# Estimates from a network trained on simulations (not first-principles results)

monoclinic GaAlO3 [#12], gallium-site silver (Ag_{Ga}) by ML-r²SCAN with HSE06 band edges (remark: further charges may be stable) -> (0/−1) CTL above the VBM 2.61 eV
tetragonal Ca2PdPt3Ga4 [#115] by ML-DFT (r2SCAN) -> estimated electronic band gap 0.00 eV
La4Y8Zn3Co9 [Pmm2] by ML-DFT (r2SCAN) -> ħω_p 1.61 eV
orthorhombic Ba3Lu(CO3)F7 [#63], (131)-oriented surface, from the bulk band edges by ML-DFT (r2SCAN) -> E_vac − E_VBM 6.50 eV
NiAlCr4S8 [F-43m], (211) surface, from the bulk band edges by ML-DFT (r2SCAN) -> E_vac − E_VBM 5.52 eV
monoclinic Cu2Ta2O7 [#15] by ML-r²SCAN+U and HSE06 -> electronic dielectric constant 3.94
As13Sb21Si10Te56 glass by ML-r²SCAN+rVV10 (remark: a learned potential made the glass) -> Young's modulus 19.5 GPa
LiGeSe2 [P21/c], Li on Ge's site by ML-r²SCAN+rVV10 with HSE06 band edges (remark: further charges may be stable) -> (0/−1) CTL above the VBM 0.69 eV